Machine-learning estimates, not calculations

ML-estimated HSE06 predicts that a Zr_Ga substitution paired with a N_i interstitial in wurtzite GaN has an association energy for Zr_Ga(+1) + N_i(-1) → Zr_Ga–N_i(0) of 1.51 eV.